Estimates for ideal, clean interfaces

We ran ML-r²SCAN+rVV10 on Fd-3m LaRu2(100) grown on Pm-3n V3Sb(100) and found that its work of separation is 4.05 J/m².
When P21/m Nb2Se3(10-1) grown on P4/mbm V3B2(201) is calculated with ML-r²SCAN+rVV10, the work of separation is 1.85 J/m².